Surrogate-model predictions

Task: estimate the surrogate HSE06 hybrid DFT result for a complex of a Ba dopant on a Hf site and an O self-interstitial in monoclinic HfO$_2$ (remark: shallow levels aren't counted).
Answer: transition level above valence band (0/-2) 1.88 eV

Q: What does ML-HSE06 hybrid DFT give for a complex of a Mg dopant on a Hf site and a N interstitial in HfZrO$_4$ (Pc) (an ordered alloy) (remark: shallow levels aren't counted)?
A: The transition level above valence band (0/-1) is 2.66 eV.

Q: What does surrogate HSE06 hybrid DFT give for Ta on Ga's site next to interstitial Cl in wurtzite GaN (P63mc) (remark: shallow levels aren't counted)?
A: The transition level above valence band (+1/0) is 2.66 eV.

Q: What does surrogate HSE06 hybrid DFT give for a complex of an In dopant on a Zr site and a Li interstitial in m-ZrO$_2$ (remark: shallow levels aren't counted)?
A: The transition level above valence band (0/-2) is 5.18 eV.